Calculated results with some random noise added

{"compound": "quartz (SiO2)", "space_group": "P3221", "system": "nearest-neighbour configuration of a single Mg atom replacing Si and the Ga_Si substitutional defect", "method": "approximate HSE06", "transition level above valence band (-1/-2) [eV]": 3.61}
{"compound": "Hf0.5Zr0.5O2 in hafnia's polar orthorhombic form, with Hf and Zr in alternate (001) planes", "system": "W substituting for Hf paired with a V_Hf vacancy", "method": "approximate HSE06", "remark": "W_Hf–v_Hf can rearrange into a lower defect; v_Hf(0) can rearrange into a lower defect; the host may rearrange around v_Hf(0); v_Hf can rearrange into a lower defect; a level of W_Hf–v_Hf may be missing", "binding energy for all-neutral constituents [eV]": 3.53}
{"compound": "β-Ga2O3", "system": "complex of Li at a site normally held by Ga and C occupying one O site at nearest-neighbour separation", "method": "approximate HSE06", "remark": "C_O–Li_Ga(0) has rearranged away from the named sites", "binding energy (positive if they attract) (between neutral defects) [eV]": 3.55}
{"compound": "monoclinic HfO2", "system": "tungsten on the hafnium site next to an oxygen interstitial", "method": "approximate HSE06", "fixed-charge binding energy for W_Hf(+2) + O_i(-2) → W_Hf–O_i(0) [eV]": 1.17}
{"compound": "GaSb-I", "system": "Be_Ga-Ga_Sb complex", "method": "approximate HSE06", "transition level for -1/-3 relative to the VBM [eV]": 0.9}
{"compound": "corundum (Al2O3)", "system": "C on O's site next to interstitial H", "method": "approximate HSE06", "transition level above valence band (+1/0) [eV]": 2.15}
{"compound": "diamond cubic Si", "space_group": "Fd-3m", "system": "complex of Au substituting for Si and S at a Si site", "method": "approximate HSE06", "charge-conserving binding energy for Au_Si(-1) + S_Si(0) → Au_Si–S_Si(-1) [eV]": 1.95}
{"compound": "hexagonal La2O3", "system": "N on O moving with a neighbouring V_O carrying total charge +1", "method": "approximate r2SCAN", "migration barrier (within the (0 0 1) plane) [eV]": 1.04}
{"compound": "zinc-blende GaAs", "space_group": "F-43m", "system": "C-on-As substitution with B substituting for Ga as its nearest neighbour", "method": "approximate HSE06", "binding energy with the Fermi level at the valence band's top [eV]": -0.36}
{"compound": "C", "space_group": "Fd-3m", "system": "empty C lattice site next to the C monovacancy", "method": "approximate HSE06", "defect-pair binding energy for v_C(-1) + v_C(0) → v_C–v_C(-1) [eV]": 3.17}
{"compound": "tetragonal SrTiO3", "system": "diffusing Ca interstitials in the +2 charge state", "method": "approximate r2SCAN", "migration barrier (in all three dimensions) [eV]": 1.6}
{"compound": "bixbyite Sc2O3", "system": "vacancy on the oxygen site beside silicon in place of one scandium atom", "method": "approximate HSE06", "ε(+3/+2) referenced to the valence band edge [eV]": 3.95}
{"compound": "bulk hexagonal BN", "system": "Al substituting for B paired with Si on the B sublattice at nearest-neighbour distance", "method": "approximate HSE06", "energy lowering upon pairing, Al_B(0) + Si_B(0) → Al_B–Si_B(0) [eV]": 0.35}
{"compound": "w-AlN", "system": "Ca_Al substitution next to Li substituting for Al", "method": "approximate HSE06", "remark": "the host may rearrange around Ca_Al–Li_Al(+1)", "binding energy (positive if they attract) (Ca_Al(0) + Li_Al(+1) → Ca_Al–Li_Al(+1)) [eV]": 1.4}
{"compound": "hexagonal GaN", "system": "interstitial H atom directly beside Ge occupying one Ga site", "method": "approximate HSE06", "reaction energy gain for Ge_Ga(+1) + H_i(+1) → Ge_Ga–H_i(+2) [eV]": -0.63}
{"compound": "Y3Al5O12", "space_group": "Ia-3d", "system": "nickel migration by the interstitial mechanism, garnet, charge +2, unpaired electrons: 2", "method": "approximate HSE06", "energy barrier for diffusion (excluding formation) (in all three dimensions) [eV]": 0.19}